Nb$_{2}$Cs$_{3}$I$_{9}$ [P6$_{3}$/mmc, #194] / ML-r2SCAN+rVV10 / vibrational free energy at 298 K: -85 meV per atom
Rb2O [Pnma] / ML-r2SCAN+rVV10 / vibrational free energy at 298 K: -50 meV per atom
Y$_{4}$CaPbS$_{8}$ [R3m, #160] / ML-r2SCAN+rVV10 / vibrational free energy at 298 K: -19 meV per atom
GaLaO$_{3}$ [R-3c, #167] / ML-r2SCAN+U / vibrational free energy at 298 K: 26 meV per atom
VGdSbO$_{6}$ [C2/c, #15] / ML-r2SCAN+U / vibrational free energy at 298 K: 44 meV per atom
ThFeCH [P42/mmc] / ML-r2SCAN / vibrational free energy at 298 K: 52 meV per atom
Co$_{2}$Ga$_{4}$InTbO$_{12}$ [Imm2, #44] / ML-r2SCAN+U / vibrational free energy at 298 K: 49 meV per atom
PrOBr [Pnma, #62] / ML-r2SCAN / vibrational free energy at 298 K: -14 meV per atom
RuPd$_{6}$MoFeGa$_{5}$Mn$_{2}$ [R3m, #160] / ML-r2SCAN / vibrational free energy at 298 K: -27 meV per atom
Mg2CoV2O8 [Cmce] / ML-r2SCAN+U / vibrational free energy at 298 K: 55 meV per atom
Cs$_{3}$As [P6$_{3}$cm, #185] / ML-r2SCAN+rVV10 / vibrational free energy at 298 K: -100 meV per atom
MnTe$_{2}$O$_{6}$F$_{2}$ [P-3, #147] / ML-r2SCAN+U+rVV10 / vibrational free energy at 298 K: 29 meV per atom
Ga$_{2}$GeSe$_{4}$ [Cccm, #66] / ML-r2SCAN+rVV10 / vibrational free energy at 298 K: -40 meV per atom
PbFrClO$_{6}$ [P6$_{3}$22, #182] / ML-r2SCAN / vibrational free energy at 298 K: 28 meV per atom
MnHg$_{8}$ [I4/mmm, #139] / ML-r2SCAN / vibrational free energy at 298 K: -100 meV per atom
WAl$_{2}$O$_{6}$ [P-31m, #162] / ML-r2SCAN / vibrational free energy at 298 K: 72 meV per atom
EuMnSbS6 [I-4c2] / ML-r2SCAN+U / vibrational free energy at 298 K: -13 meV per atom
CuCo$_{3}$Al$_{5}$Y$_{2}$ [Pnma, #62] / ML-r2SCAN / vibrational free energy at 298 K: 0 meV per atom
Hg$_{7}$Ga$_{12}$Mg$_{7}$O$_{31}$ [P-1, #2] / ML-r2SCAN / vibrational free energy at 298 K: 33 meV per atom
Ga$_{2}$NiO$_{4}$ [Fd-3m, #227] / ML-r2SCAN / vibrational free energy at 298 K: 48 meV per atom
ordered GeTe$_{0.75}$Se$_{0.25}$ [R3m, #160] / ML-r2SCAN+rVV10 / vibrational free energy at 298 K: -56 meV per atom
MnRbSb [P4/nmm, #129] / ML-r2SCAN+rVV10 / vibrational free energy at 298 K: -56 meV per atom
CdAu$_{4}$P$_{12}$ [P2$_{1}$/c, #14] / ML-r2SCAN / vibrational free energy at 298 K: -6 meV per atom
Sn$_{3}$O [R32, #155] / ML-r2SCAN / vibrational free energy at 298 K: -40 meV per atom